# Learned estimates of DFT results for possibly hypothetical materials

ML-r2SCAN+rVV10 run on amorphous Si55C20H18N7 at 2.564 g/cm³ (remark: a learned potential made the glass) finished: Young's modulus (Y) = 164 GPa
ML-r2SCAN+rVV10 run on BeRb₂Te₂ in Ibam finished: estimated electronic band gap = 2.88 eV
ML-HSE06 run on UCaTlCl₆ in P3̄1c finished: estimated electronic band gap = 3.20 eV
ML-r2SCAN run on amorphous SiO2/HfO2 with an oxide layer of Bi, at 3.6×10¹⁴ cations/cm² (remark: a learned potential made the glass; this method failed a lab check; the HfO2 is largely crystalline) finished: threshold voltage shift = -0.719 V
ML-r2SCAN+rVV10 with HSE06 band edges run on ZnCdSe₂ in Cm, Zn-site vacancy, at the defect's most favorable μ limit (remark: further charges may be stable) finished: formation energy with the Fermi level at midgap = 1.37 eV
ML-r2SCAN+rVV10 with HSE06 band edges run on Co(0001) on ZnF2(100) (rutile structure) finished: n-type Schottky barrier = 1.90 eV
ML-r2SCAN+rVV10 with HSE06 band edges run on W(110)/1L SnO junction (remark: this method failed a lab check) finished: n-type Schottky barrier = 1.75 eV
ML-r2SCAN run on amorphous Ag₆S₃₇Si₅₇ (remark: a learned potential made the glass) finished: DC dielectric constant = 11.4